Machine-learning estimates for possibly hypothetical materials (not simulated directly):

La2CuSn3Al4 in P-4m2 by ML-r2SCAN => elastic constant (C12) 55 GPa
Ti2Zn in Pnma by ML-r2SCAN => elastic constant (C12) 86 GPa
AsGeY in P4/nmm by ML-r2SCAN => elastic constant (C12) 66 GPa
Al4Ge3S12 in R3c by ML-r2SCAN => elastic constant (C12) 30 GPa
Al3IrSr2 in Cm by ML-r2SCAN => elastic constant (C12) 32 GPa
Cu16Fe15Ni4Sc5 in Pmn21 by ML-r2SCAN => elastic constant (C12) 99 GPa
Zn2ScTi2TaO10 in Pmmn by ML-r2SCAN => elastic constant (C12) 114 GPa
Ag2InOSe2 in Cc by ML-r2SCAN+rVV10 => elastic constant (C12) 55 GPa